{"formula": "Ta2Mn3V5InSnF8", "sg": "I4/mmm, tetragonal", "xc": "ML-hybrid DFT (HSE06)", "estimated Eg [eV]": 0.00}
{"formula": "As5Sb9Te50Se36 glass", "xc": "ML-r²SCAN with HSE06's shift", "remark": "a learned potential made the glass; this method failed a lab check", "estimated Tauc optical gap [eV]": 0.70}
{"formula": "Ag4MnP2S6", "sg": "P-3, trigonal", "xc": "ML-r²SCAN and PBEsol+U", "εs": 13.0}
{"formula": "Ba2ZnCd3Te7", "sg": "Cm", "case": "neutral Cd vacancy, Cd-rich", "xc": "ML-DFT (r2SCAN)", "defect formation enthalpy ΔHf [eV]": 1.59}
{"formula": "Ta3Cu20C6", "sg": "Imm2, orthorhombic", "xc": "ML-DFT (r2SCAN)", "modulus of rigidity (G) [GPa]": 71}
{"formula": "LaMgCu2Ga2", "sg": "P-3m1", "xc": "ML-DFT (r2SCAN)", "B0 [GPa]": 81}
{"formula": "Ti3SnO8", "sg": "Immm, orthorhombic", "xc": "ML-hybrid DFT (HSE06)", "εs": 119}
{"formula": "LaMn2SiC", "sg": "I4/mmm", "xc": "ML-DFT (r2SCAN)", "plasma frequency ωp [eV]": 2.02}
{"formula": "MgV2O4", "sg": "P42/mnm, tetragonal", "case": "(210) surface plane, from the bulk band edges", "xc": "ML-hybrid DFT (HSE06)", "valence band maximum below the vacuum level [eV]": 5.19}
{"formula": "Sc2Ni2Ga", "sg": "P4/mbm", "xc": "ML-DFT (r2SCAN)", "electron-phonon resistivity at 300 K [μΩ-cm]": 30.5}
{"formula": "face-centered cubic Pd", "case": "dilute Ti dopant", "xc": "ML-DFT (r2SCAN)", "impurity solution energy relative to its pure element [eV]": -3.23}
{"formula": "SrSi", "sg": "P4/mnc, tetragonal", "xc": "ML-DFT (r2SCAN)", "average linear thermal expansion coefficient at 300 K [10⁻⁶/K]": 13.5}